To the reader: each result here is what a machine-learned model estimates the named functional would give, not a calculation or measurement. Some random noise has been added.

[surrogate r2SCAN] The separation energy per unit area (after relaxation, impurity kept on the side that minimizes the energy) for an overlayer of Al3Sc(111) on SiC(11-20) (4H structure) with an amount of H equivalent to 0.81 ML at the buried interface (remark: not checked against measurements) is 0.2 J/m2.
Method: surrogate HSE06; property: pair binding energy (energy of the isolated neutral defects minus that of the neutral pair); structure: the Si monovacancy and one vanadium atom in place of a host Si atom on neighbouring sites in SiGe; value: about 2.42 eV.
With the surrogate r2SCAN+rVV10 functional, the work of separation (relaxed separated slabs minus the joined interface, per unit area, with the impurity on its preferred side) for BaO(110) (rock salt structure) covered first with 1.0e15 atoms/cm² of Mg and then with Ta(110) (remark: this method failed a lab check: a work of adhesion's change between two substrates) works out to about 1.4 J/m2.
In surrogate r2SCAN, the interfacial segregation energy associated with a substitutional P atom at the interface between Pd5In3 (relaxed from COD 1539292) and Si(111) (remark: an idealized interface) is -0.92 eV.
Q: What is the surrogate HSE06 defect binding energy (pair and separate parts all uncharged, positive means bound) for a complex of a vacancy on the Te sublattice and S on the Te sublattice at nearest-neighbour separation in zinc-blende ZnTe? A: 0.1 eV.
